# Surrogate-model predictions for possibly hypothetical materials (not first-principles results)

crystal, symmetry, system, functional, remark, result
orthorhombic ScAlN2(010) [wurtzite (10-10)]/cubic C(110), -, -, ML-r²SCAN+rVV10 with HSE06 band edges, -, valence offset (film less substrate) -1.02 eV
tetragonal CaMoTeO6, P-421m, vacancy on the molybdenum sublattice (V_Mo), ML-HSE06, further charges may be stable, transition level above valence band (+1/0) 1.56 eV
amorphous B0.66Al0.34O1.13N0.25, -, -, ML-r²SCAN+rVV10, a learned potential made the glass, Young's modulus 81 GPa
tetragonal CsSrAs, P4/nmm, -, ML-r²SCAN+rVV10, -, hole mass 1.72 m_e
rhombohedral Ti2ZnC (10-14), R-3m, -, ML-r2SCAN, -, work function 3.77 eV
tetragonal Pd2Ga3Ge, P-4m2, -, ML-r2SCAN, -, shear modulus 18.3 GPa
orthorhombic Se2P, Fdd2, -, ML-r²SCAN+rVV10, -, predicted band gap 1.49 eV
orthorhombic Cs2DyW2NO11, Imm2, -, ML-r²SCAN+U, -, bulk modulus 54 GPa
orthorhombic LaY2Rh2, Amm2, -, ML-r2SCAN, -, formation energy -0.71 eV per atom
Ca3Au on c-BN(001), -, -, ML-r²SCAN with HSE06 band edges, this method failed a lab check, electron barrier 3.22 eV
amorphous Se35Te34Sb17Al14, -, -, ML-r²SCAN+rVV10, a learned potential made the glass, density 5.06 g/cm³
triclinic Ag8Al7TcF32 (01-1), P-1, from the bulk band edges, ML-r2SCAN, -, ionization energy 5.68 eV
LaAl0.25Lu0.75O3/LaScO3 on SrTiO3(001), -, -, an ML model of a dielectric-dependent hybrid + SOC, this method failed a lab check, electron barrier from the first layer into the second -0.64 eV
MoIr on CdTe(001), -, -, ML-r2SCAN, -, interface energy 1.48 J/m²
triclinic Ti6V2Te18P (100), P-1, -, ML-RPBE, -, adsorption energy of NH by RPBE 0.55 eV
orthorhombic CdSe2O5, Pbcn, -, ML-r²SCAN+rVV10, -, electron effective mass 1.03 electron masses
NbB on AlP(001), -, -, ML-r2SCAN, -, interface energy 1.67 J/m²
hexagonal Ba2ThGe2O8, P-62m, -, ML-r²SCAN+rVV10, without LO-TO splitting, highest zone-center phonon 829 cm⁻¹
triclinic ZrMo4O8 (02-1), P-1, -, ML-r2SCAN, -, work function 4.02 eV
cubic CaYRh4, F-43m, -, ML-r2SCAN, -, plasma frequency 4.60 eV
triclinic LiZn3GaS5 (001), P1, -, ML-r²SCAN+rVV10, -, surface energy 0.67 J/m²
amorphous B0.6N0.35H0.05 (mass density 1.861 g cm⁻³), -, -, ML-r²SCAN+rVV10, a learned potential made the glass, Young's modulus 151 GPa
amorphous SiO2/Y2O3-doped Al2O3 (13.1 mol% SiO2 and 11.2 mol% Y2O3), -, -, ML-r2SCAN, a learned potential made the glass, formation energy -3.19 eV/atom
Hg0.3125Zn0.6875S/Al0.3125Ga0.6875As heterojunction on a (001) InP substrate, -, -, ML-HSE06 + SOC, this method failed a lab check, electron barrier from the first layer into the second 0.44 eV